These calculated values have been blurred a little, so none is exact.

For the Ru–vacancy pair moving on the Cu sublattice in fcc Cu, the E_f^vac expected from approximate r2SCAN is 1.5 eV.
Question: For the Si–vacancy pair moving on the Ag sublattice in fcc Ag, what is the E_f^vac in approximate r2SCAN? Answer: 1.0 eV.
Evaluating the E_f^vac for the Re–vacancy pair moving on the Ag sublattice in fcc Ag (remark: The lowest form has the vacancy as far from the guest as the definition allows, so they may repel, and be kept together only by the definition) with approximate r2SCAN gives about 0.8 eV.
When the Mn–vacancy pair moving on the Ti sublattice in hcp Ti is treated with approximate r2SCAN, the E_f^vac is about 2.51 eV.
Result for Ti migration by the vacancy mechanism in Cu (Fm-3m, fcc, on Cu's site, paired with a vacancy of Cu), approximate r2SCAN level, E_f^vac: 1.47 eV.
The approximate r2SCAN E_f^vac for the Si–vacancy pair moving on the W sublattice in bcc W is 3.71 eV.
For a system consisting of the Mo–vacancy pair moving on the Ni sublattice in fcc Ni, the approximate r2SCAN E_f^vac is about 1.3 eV.
